* RuBr$_3$ in P-62m, #189: ML-DFT-r2SCAN ΔE$_f$ -0.37 eV per atom
* glassy ZrO$_2$–TiO$_2$ (97 mol% ZrO$_2$, 3 mol% TiO$_2$): ML-DFT-r2SCAN (remark: a learned potential made the glass) total dielectric constant (electronic + ionic) 24.4
* ordered Mg$_{0.5}$Zn$_{1.5}$CrPS$_3$ in Pnma, #62: ML-DFT-r2SCAN conduction-band effective mass 2.55 mₑ
* CsInSn$_2$F$_8$ in P-1, #2: ML-DFT-HSE06 high-frequency dielectric constant 2.70